# Neural-network predictions for possibly hypothetical materials (not simulated directly)

CeLaS₄Tl₂ [P2/m, monoclinic]
functional: ML-r2SCAN+rVV10
distance to the next valence band of its spin: 1.158 eV

CuSnO(PO4) [P-1]
functional: ML-r2SCAN+U
distance to the next valence band of its spin: 0.030 eV

Cr₃S₅Tl [C2/m, monoclinic]
functional: ML-r²SCAN
distance to the next valence band of its spin: 0.134 eV

NiIn2SnO6 [P21/c]
functional: ML-r2SCAN+U
distance to the next valence band of its spin: 0.015 eV

Cl₆CrGe [R3̄, rhombohedral]
functional: ML-r2SCAN+U
distance to the next valence band of its spin: 0.724 eV

Gd₃MoO₆ [R3̄, rhombohedral]
functional: ML-r2SCAN+U
distance to the next valence band of its spin: 0.008 eV

GeMo2O4F2 [Pnma]
functional: ML-r2SCAN+U
distance to the next valence band of its spin: 0.004 eV

IrO₉P₃ [P3₂, trigonal]
functional: ML-r²SCAN
distance to the next valence band of its spin: 0.005 eV

CuHgRb₂Si₆ [I4/mmm, tetragonal]
functional: ML-r²SCAN
distance to the next valence band of its spin: 0.037 eV

BaCe₂MnSe₅ [I4/mcm, tetragonal]
functional: ML-r²SCAN
distance to the next valence band of its spin: 0.000 eV

ZnVSr(PO4)3 [R3c]
functional: ML-r2SCAN+U
distance to the next valence band of its spin: 0.003 eV

CoGaNd₃S₇ [P6₃, hexagonal]
functional: ML-r²SCAN
distance to the next valence band of its spin: 0.007 eV

Cu11Zn4O15 [Pm]
functional: ML-r²SCAN
distance to the next valence band of its spin: 0.053 eV

Fe₄Sc₇Se₁₆Y [Cm, monoclinic]
functional: ML-r2SCAN+rVV10
distance to the next valence band of its spin: 0.206 eV

Ba6Gd6Ti12Ge2O43 [P-1]
functional: ML-r²SCAN
distance to the next valence band of its spin: 0.011 eV

O₆Pa₂V [Pnnm, orthorhombic]
functional: ML-r²SCAN
distance to the next valence band of its spin: 0.005 eV